# ML estimates for real and hypothetical materials (not calculations)

When triclinic Li2HfNbFe2O8 (space group P-1, no. 2) is calculated with ML-r2SCAN+U, the magnetization is 0.012 T.
We ran ML-r2SCAN+rVV10 on cubic MgCu2Sb (space group Fm-3m, no. 225) and found that its magnetization is 0.038 T.